Machine-learning estimates, not calculations

monoclinic Hf2Te(001)/hexagonal AuSn(0001) junction; estimated r²SCAN+rVV10; separation work 1.43 J/m²
tetragonal SnO(001)/cubic Cs2TeBr6(100) junction; estimated r²SCAN+rVV10; separation work 0.2 J/m²